Properties predicted by machine learning for possibly hypothetical materials (not first-principles results)

According to ML-r²SCAN+rVV10 with HSE06 band edges, the cubic Ar(111)/cubic CaO(100) heterojunction has an E<sub>v</sub>(film) - E<sub>v</sub>(substrate) of -5.96 eV. According to ML-r²SCAN+rVV10 with HSE06 band edges, P-3m1 PtS2(0001) on Pnma TaVO5(100) has an E<sub>v</sub>(film) - E<sub>v</sub>(substrate) of 3.01 eV. According to ML-r²SCAN+rVV10 with HSE06 band edges, the tetragonal ZnSnP<sub>2</sub>(100)/hexagonal WSe<sub>2</sub>(0001) heterojunction, fit 2 has an E<sub>v</sub>(film) - E<sub>v</sub>(substrate) of -0.36 eV. At the ML-r²SCAN+rVV10 with HSE06 band edges level, the tetragonal LaOF(100)/InSe(0001) (P6<sub>3</sub>/mmc) heterojunction shows an E<sub>v</sub>(film) - E<sub>v</sub>(substrate) of -0.30 eV.